# Surrogate-model predictions for materials that may not exist

Q: What does ML-DFT (r2SCAN) give for Au2Ti3Cu23 (P4mm)?
A: The B_0 is 159 GPa.

Q: What does ML-DFT (r2SCAN) give for ScRhIr2B2 (Cmmm)?
A: The B_0 is 265 GPa.

Task: estimate the ML-r2SCAN+rVV10 result for BaNi3Se4 (I-42m).
Answer: B_0 60 GPa

Q: What does ML-r2SCAN+D4 give for Ca2LaV6Zn3Se13 (P1)?
A: The B_0 is 62 GPa.

Task: estimate the ML-DFT (r2SCAN) result for Lu2YO3 (P-3m1).
Answer: B_0 157 GPa

Q: What does ML-r2SCAN+rVV10 give for CsMg3Ca4 (P4/mmm)?
A: The B_0 is 16.3 GPa.

Q: What does ML-DFT (r2SCAN) give for La4Y2Cu3NiRu2 (P1)?
A: The B_0 is 63 GPa.

Q: What does ML-DFT (r2SCAN) give for TaRh3Ge3 (Cmcm)?
A: The B_0 is 192 GPa.